Estimated by a model fitted to DFT

formula & symmetry & case & functional & remark & result \\
\hline
hexagonal GaN & - & (Mo_Ga + Se_N) complex & estimated HSE & - & binding energy (energy cost of separating the pair) for (Mo_Ga-Se_N)^{••••} from Mo_Ga^{•••} + Se_N^{•} -1.64 eV \\
monoclinic HfO2 & P21/c & (Li_Hf + W_Hf) complex & estimated HSE & - & binding energy (energy cost of separating the pair) for (Li_Hf-W_Hf)′ from Li_Hf′′′ + W_Hf^{••} 1.81 eV \\
TaN & P-6m2 & sulfur–vacancy pair moving on the tantalum sublattice, WC-type & ML-predicted r²SCAN & - & migration barrier 3.72 eV \\
C & Fd-3m & (S_C + Cl_i) complex & ML-estimated HSE & shallow levels aren't counted & charge-state transition level (1+/2+) referenced to the VBM 0.88 eV \\
4H-SiC & P63mc & vacancy of C next to interstitial F & ML-HSE & shallow levels aren't counted & charge-state transition level (1-/0) referenced to the VBM 2.34 eV \\
CaF2 & Fm-3m & (Sb_Ca + Mn_i) complex & ML-predicted HSE & shallow levels aren't counted & charge-state transition level (0/1+) referenced to the VBM 5.83 eV \\
α-Al2O3 & R-3c & (As_Al + Sn_Al) complex & ML-HSE & - & binding energy (energy cost of separating the pair) for p-type limit, EF = Ev -0.87 eV \\
diamond cubic Si & - & (Se_Si + Co_i) complex & ML-estimated HSE & shallow levels aren't counted & charge-state transition level (0/1+) referenced to the VBM 1.02 eV \\
HfZrO4 & Pc & Ca on Zr's site next to Y on Hf's site, an ordered alloy & estimated HSE & - & binding energy (energy cost of separating the pair) for EF = Ev + Eg/2 -0.28 eV \\
2H-WSe2 & P63/mmc & (Ge_W + P_Se) complex & ML-predicted HSE & shallow levels aren't counted & charge-state transition level (1-/0) referenced to the VBM 0.22 eV \\
YOF & R-3m & Ta_i migration, rhombohedral, q=0 & surrogate HSE & - & migration barrier 1.65 eV \\
InGaZnO4 & P2/m & (Si_Zn + Ti_Zn) complex, ordered alloy structure & ML-predicted HSE & shallow levels aren't counted & charge-state transition level (2+/4+) referenced to the VBM 2.89 eV \\
wurtzite ZnO & - & (Br_O + Ti_Zn) complex & surrogate HSE & - & binding energy (energy cost of separating the pair) for n-type limit, EF = Ec -0.51 eV \\
BN & P63/mmc & Cr_i migration, hexagonal, q=0 & surrogate r²SCAN & - & migration barrier 0.23 eV \\
zinc-blende SiGe & - & (As_Si + Mg_Si) complex, ordered alloy structure & ML-predicted HSE & - & binding energy (energy cost of separating the pair) for n-type limit, EF = Ec 0.63 eV \\
cuprite (Cu2O) & - & (As_O + V_O) complex & ML-predicted HSE & - & binding energy (energy cost of separating the pair) for (As_O-V_O)^{×} from As_O^{×} + V_O^{×} 0.42 eV \\